hexagonal CuI(101̄0) covered by cubic PbS(100) was studied in ML-r2SCAN+rVV10 with HSE06 band edges, where its valence offset (film less substrate) equals 0.2 eV.
Within ML-r2SCAN+rVV10 with HSE06 band edges, Pnma CsPbBr3(010) on R-3 MgTiO3(0001) is found to have a valence offset (film less substrate) of 2.6 eV.